Surrogate-model predictions for real and hypothetical materials (not calculations):

Q: What does ML-r2SCAN give for amorphous Ta51Y27Al22 oxide (remark: a learned potential made the glass)?
A: The static dielectric constant is 16.6.

Task: estimate the ML-r2SCAN, without spin-orbit coupling, averaged at 300 K result for Dy2O7Pt2 pyrochlore.
Answer: mean hole mass 1.77 mₑ

Q: What does ML-r2SCAN give for HgIn2S4 (I-4)?
A: The mean lattice thermal conductivity with one isotope of each element at 300 K by the Boltzmann equation in r2SCAN is 1.79 W/(m K).

Q: What does ML-r2SCAN with hybrid band edges give for the SiGe–amorphous Hf0.8Zr0.2O1.45N0.36 interface (remark: a learned potential made the glass; this method failed a lab check)?
A: The electron barrier is 1.47 eV.

Q: What does ML-r2SCAN give for As6Cd7Pb2Se24 (P-1)?
A: The hole mass is 2.82 m_e.

Q: What does ML-r2SCAN+rVV10 give for bilayer AuBr3 (remark: this method failed a lab check)?
A: The work of separation is 0.226 J/m².

Task: estimate the ML-r2SCAN+U result for Ac2O7Ti2 (R-3).
Answer: mean electron mass 3.0 m_e

Q: What does ML-r2SCAN give for the (191) surface of Hf2Ta6OsSn3 (Cccm)?
A: The work function is 4.04 eV.

Q: What does ML-HSE06 + SOC give for the interface of In0.4375Ga0.5625As0.4375Sb0.5625 with AlSb, coherently strained to (001)-oriented In0.375Al0.625Sb (remark: this method failed a lab check)?
A: The electron barrier from the first layer into the second is 1.06 eV.

Q: What does ML-PBEsol give for Hf5Ga2C3 (R-3m)?
A: The shear modulus is 120 GPa.

Q: What does ML-r2SCAN give for La23Mg4Ni7 (P6_3mc)?
A: The phonon-limited resistivity at 300 K is 329 μΩ cm.

Q: What does ML-HSE06 + SOC give for the interface of GaSb with In0.6875Ga0.3125As0.6875Sb0.3125, coherently strained to (001)-oriented InAs0.625Sb0.375 (remark: this method failed a lab check)?
A: The hole barrier from the first layer into the second is 0.25 eV.

Q: What does ML-r2SCAN give for Co7Hf5Rh2(105) (P4/mmm)?
A: The work function is 4.38 eV.

Task: estimate the ML-r2SCAN result for 3C-SiC(001) with a ScRh overlayer.
Answer: interface energy 1.32 J/m²

Q: What does ML-HSE06 give for Ga12S13U (R3)?
A: The predicted band gap is 2.02 eV.

Task: estimate the ML-r2SCAN+rVV10 result for cubic YMg(110) on tetragonal CaMoO4(001) (remark: this method failed a lab check).
Answer: work of separation 2.12 J/m²

Q: What does ML-r2SCAN give for AgScV2O7 (C2)?
A: The hole mass is 4.5 m_e.

Task: estimate the ML-r2SCAN with HSE06 band edges result for β-Ga2O3(-201) with a Mg2Y overlayer (remark: this method failed a lab check).
Answer: electron barrier -0.30 eV

Task: estimate the ML-HSE06 result for Nb6RhPd (Pm-3).
Answer: predicted band gap 0.00 eV

Task: estimate the ML-PBEsol+U result for InMoNaO8W (P-1).
Answer: static permittivity 12.6

Task: estimate the ML-r2SCAN result for As2Cs2GeMo2O16Ti(001) (P-1).
Answer: ionization energy 5.98 eV

Task: estimate the ML-RPBE result for Cu3GaZn4(211) (Pmma).
Answer: adsorption energy of H by RPBE 0.14 eV

Q: What does ML-DD-RSH-CAM give for Fe_{Sr} in O8Sr6Zr (Fm-3m) (remark: further charges may be stable)?
A: The transition level above valence band (0/-1) is 6.02 eV.

Q: What does ML-r2SCAN with HSE06 band edges give for O on F's site in BaCuSF (P4/nmm) (remark: further charges may be stable)?
A: The transition level above valence band (0/-1) is 0.11 eV.

Task: estimate the ML-r2SCAN+rVV10 result for C16H24Br4N2Zn (P1).
Answer: predicted band gap 3.50 eV

Q: What does ML-r2SCAN+rVV10 give for the CoSi2(111)–ML SnO interface?
A: The unrelaxed work of separation is 1.21 J/m².

Task: estimate the ML-PBEsol result for the (221) surface of Ga8Co3AgIr2 (Cmmm).
Answer: work function 4.65 eV

Q: What does ML-r2SCAN give for amorphous SiO2/HfO2 with an oxide layer of 50% Ag and 50% V (remark: a learned potential made the glass; this method failed a lab check; the HfO2 is largely crystalline)?
A: The threshold shift is -0.616 V.

Q: What does ML-r2SCAN+rVV10 with HSE06 band edges give for Fm-3m LiH(100) on Pm-3m BaSnO3(110)?
A: The valence offset (film less substrate) is 2.03 eV.

Task: estimate the ML-r2SCAN result for a dilute Co solute in Ru (P63/mmc).
Answer: heat of solution from its element 0.57 eV

Q: What does ML-HSE06 give for Nb vacancy in Al2NbO5 (P-1) (remark: further charges may be stable)?
A: The transition level above valence band (0/-1) is 0.92 eV.

Q: What does ML-r2SCAN+rVV10 give for hexagonal Mg(0001) on rock-salt NiO(100) (remark: this method failed a lab check)?
A: The work of separation is 1.51 J/m².